# Estimates from a network trained on simulations for known or invented materials

Ra$_3$(AsO$_4$)$_2$ (space group #166)
functional: ML-r²SCAN shifted to the HSE06 gap
refractive index at 589 nm (across c): 1.82

NdGaCl$_4$ (space group #141)
functional: ML-r²SCAN+rVV10 shifted to the HSE06 gap
refractive index at 589 nm (across c): 1.97

Rb$_2$ZrP$_2$O$_6$ (space group #148)
functional: ML-r²SCAN shifted to the HSE06 gap
refractive index at 589 nm (across c): 1.84

Hf$_3$Cu$_7$As$_3$S$_5$ (space group #160)
functional: ML-r²SCAN shifted to the HSE06 gap
refractive index at 589 nm (across c): 3.89

KCr$_3$(SeO$_4$)$_2$(OH)$_6$ (space group #166)
functional: ML-r²SCAN+U shifted to the HSE06 gap
refractive index at 589 nm (across c): 1.78

LaSiSbO$_6$ (space group #102)
functional: ML-r²SCAN shifted to the HSE06 gap
refractive index at 589 nm (across c): 1.94

Li8Th3NpB2N6 (space group R3)
functional: ML-r²SCAN shifted to the HSE06 gap
refractive index at 589 nm (across c): 3.23

Mn$_2$TlGaO$_6$ (space group #146)
functional: ML-r²SCAN+U shifted to the HSE06 gap
refractive index at 589 nm (across c): 3.49